ML-r²SCAN with HSE06's shift gives amorphous Si42Ca38Y20 oxynitride with 24% N (remark: a learned potential made the glass; this method failed a lab check) a predicted Tauc-plot optical bandgap of 4.66 eV.
ML-r2SCAN gives Ba3Er2O5Te (P4/mmm) an E_f of -3.24 eV/atom.
ML-HSE06 gives Ca3Nd4 (P6_3/m) (remark: 4f levels left out) a predicted energy gap of 0.00 eV.
ML-r2SCAN gives a crystalline HfVN2/HfO2 gate stack, with 7 interfacial O atoms per nm² (remark: a learned potential made the glass; this method failed a lab check) a metal gate effective work function of 4.78 eV.
ML-r2SCAN gives the (112) surface of Ca2NiGa7 (P-4m2) a surface energy σ of 0.86 J m⁻².
ML-r²SCAN+rVV10 with HSE06 band edges predicts that CoGe(100)/Ca2V2O7(001) (remark: this method failed a lab check) has an n-SBH of 0.74 eV.
ML-HSE06 predicts that substitutional Zr on the Cd site in CdCu2SiTe4 (I-42m) (remark: further charges may be stable) has a donor level (+1/0) above E_v of 0.77 eV.
ML-PBEsol gives the (111) B3IrTi surface (Cmcm) a surface energy σ of 2.27 J m⁻².
ML-r²SCAN+U and HSE06 predicts that cadmium pyrovanadate (Cd2V2O7) (P2_1/c) has an ε_∞ of 3.91.
an ML model of a dielectric-dependent hybrid with spin–orbit coupling gives the AgTaO3/K0.5Ag0.5Ta0.25Nb0.75O3 heterojunction, pseudomorphic on SrTiO3(001) (remark: this method failed a lab check) a ΔE_v (AgTaO3 relative to K0.5Ag0.5Ta0.25Nb0.75O3) of 0.18 eV.
ML-HSE06 with spin–orbit coupling predicts that the Zn0.5Cd0.5Se/AlAs0.6875Sb0.3125 heterojunction, pseudomorphic on InAs(110) (remark: this method failed a lab check) has a ΔE_v (Zn0.5Cd0.5Se relative to AlAs0.6875Sb0.3125) of -0.90 eV.
ML-r²SCAN+rVV10 predicts that a MgF2(100)/Sb2Te(0001) junction (remark: this method failed a lab check) has a work of separation of 0.21 J m⁻².
ML-r²SCAN+rVV10 with HSE06 band edges gives R-3 CrI3(0001) on Fd-3m Si(110) a ΔE_v (CrI3 relative to Si) of -0.59 eV.
ML-r2SCAN gives amorphous SiO2/HfO2 with an oxide layer of 75% Sc and 25% Tc (remark: a learned potential made the glass; this method failed a lab check; the HfO2 is largely crystalline) a ΔV_th of -0.215 V.
ML-HSE06 gives CuO6Sc3 (P-1) a predicted energy gap of 2.28 eV.
ML-r2SCAN predicts that the interchange of one Ge atom and one Si atom in GeSi3Ti4 (P2_1/m) (charge: 0) has a ΔE for site exchange of a nearby atom pair of 0.00 eV.
ML-r²SCAN+U and HSE06 gives Fe2K2O16Si5Sn (P1) a static k value of 6.8.
ML-r2SCAN predicts that the (111) GaTa3 surface (Pm-3n) has an E_vac − E_F of 3.96 eV.
ML-r2SCAN gives NdPt2P2C (I4/mmm) a rigidity modulus of 64 GPa.
ML-HSE06 with spin–orbit coupling predicts that the Hg0.0625Mg0.9375Se/Zn0.3125Cd0.6875S heterojunction, pseudomorphic on InP(001) (remark: this method failed a lab check) has a ΔE_v (Hg0.0625Mg0.9375Se relative to Zn0.3125Cd0.6875S) of -0.16 eV.
ML-r²SCAN+U gives Dy3Fe2O10 (C2/m) a bulk modulus of 161 GPa.
ML-r²SCAN+rVV10 predicts that Pt3Sn(111)/Ta-ended Ta2N(0001) (remark: this method failed a lab check) has a work of separation of 5.09 J m⁻².
ML-r2SCAN gives V4Mo5Co (P4/mmm) a predicted energy gap of 0.00 eV.
ML-r²SCAN+rVV10 predicts that P63/mmc Al5C3N(0001) on R-3m SrZrN2(10-14) (remark: this method failed a lab check) has a work of separation of 1.18 J m⁻².